| crystal | space group | theory | result |
|---|---|---|---|
| GaPd<sub>8</sub>As<sub>2</sub> | Immm, no. 71 | ML-r2SCAN meta-GGA | ω<sub>p</sub> 4.05 eV |
| ML GaSe contacted by TaS<sub>2</sub> | - | ML-r2SCAN+rVV10 | work of adhesion W<sub>adh</sub> for rigid separation 0.26 J m⁻² |